Neither calculated nor measured, every value below is a machine-learned model's estimate of what the named method would find. Some random noise has been added.

At the surrogate r2SCAN+rVV10 level, the work of separation (relaxed, with the impurity staying on whichever surface gives the lower energy) for the Al (111)/FeB-type ZrSi (210) stack with 1.1e15 atoms/cm² of Ti between the layers (remark: this method has passed no lab check, and failed one on pairs that react) is about 3.42 J/m^2.
For the film-substrate work of separation (including relaxation, with the impurity remaining on the surface where it is more stable) of Co (0001) bonded to HfO2 (001) (tetragonal zirconia type) with F at 1/4 monolayer coverage in between (remark: not checked against measurements), surrogate DFT-r2SCAN yields 1.63 J/m^2.
Surrogate r2SCAN+rVV10 puts the relaxed adhesion energy (work per area to split the interface, minimized over which surface keeps the impurity) for Cd (0001) deposited over N at a coverage of 1/2 ML on TiO2-terminated cubic perovskite-type BaTiO3 (001) (remark: this method failed a lab check: a work of adhesion's change between two substrates) at 0.3 J/m^2.
The entry for a film of Co (0001) on rock salt-type TiN (110) with 4.8e14 atoms/cm² of P at the interface (remark: this method has passed no lab check, and failed one on pairs that react) records the surrogate r2SCAN+rVV10 relaxed separation work (lower of the values for leaving the impurity on the film or on the substrate) as 2.58 J/m^2.
The interstitial trapping energy obtained with surrogate DFT-HSE06 for an extra Li atom between lattice sites held at a monovacancy with three B substituted in its first shell in diamond-cubic Ge (Fd-3m, no. 227) (remark: all defects neutral) is 1.7 eV.
The surrogate r2SCAN+rVV10 functional places the separation energy per unit area (after relaxation, impurity kept on the side that minimizes the energy) for Fe (110) on B-terminated aluminium diboride-type TiB2 (0001) with C at a dose of 3.2e14 cm^-2 trapped beneath the film (remark: this method has passed no lab check, and failed one on pairs that react) at 4.7 J/m^2.
Applied to a vacancy with two B and two In on neighbouring lattice sites in diamond cubic silicon (No. 227), surrogate DFT-HSE06 gives the cluster binding energy (isolated neutral vacancy and dopants minus the neutral cluster) as 4.4 eV.
Question: For a C substitutional complexed with a Co interstitial defect in α-Ge, what is the E$_{bind}$ (> 0 is attractive) for neutral defects in surrogate DFT-HSE06? Answer: 0.8 eV.
The surrogate DFT-HSE06 full dissociation energy (cost of separating the cluster into a vacancy and individual dopants, all neutral) for the vacancy-dopant cluster BeCV in silicon-I is 2.2 eV.
The pairing energy (neutral pair from neutral constituents, energy cost of separating the pair) obtained with surrogate DFT-HSE06 for a Sᵢ-Crᵢ pair in aluminium arsenide is about 1.49 eV.
Using surrogate DFT-HSE06, we find that the pairing energy (neutral defects, isolated defects minus complex) for Co on Ge's site next to interstitial Fe in diamond-cubic Ge (Fd-3m) is about 1.84 eV.
Result for interstitial B next to interstitial C in zinc-blende ZnSe (F-43m), surrogate DFT-HSE06 level, binding energy of the complex for neutral defects (isolated defects minus complex): about 4.6 eV.
Density functional theory with surrogate r2SCAN+rVV10 puts the interfacial work of separation (both surfaces relaxed, impurity retained by the one that binds it more strongly) for In (101) on zircon-type ScPO4 (100) with an amount of C equivalent to 0.54 ML between them (remark: this method failed a lab check: a work of adhesion's change between two substrates) at 0.4 J/m^2.
If you need the relaxed work of separation (impurity left on the energetically preferred surface) for Mo (110) deposited over F at 7.8 atoms per nm² on TaN-terminated ε-Fe2N-type Ta2N (11-21) (remark: this method has passed no lab check, and failed one on pairs that react), surrogate r2SCAN+rVV10 gives 1.1 J/m^2.
